Neural-network predictions for real and hypothetical materials (not simulated directly).

Compound & Symmetry & System & Theory & Result \\
\hline
triclinic As2Ga14O47Te7Zn7 & P-1, no. 2 & Zn/Ga site exchange, charge: 0 & ML-r2SCAN+U & close anti-site pair energy 0.13 eV \\
As & R-3m & dilute Si solute & ML-r2SCAN+rVV10 & impurity solution energy relative to its pure element 0.36 eV \\
tetragonal Ga7Mg4SiSn2 & I4/mmm, no. 139 & - & ML-r²SCAN & resistivity ρ at 300 K 20.4 μΩ cm \\
monoclinic Ca28Cl10LaP7S14 & Cc, no. 9 & - & ML-r2SCAN+rVV10 & m_h* 2.00 m_0 \\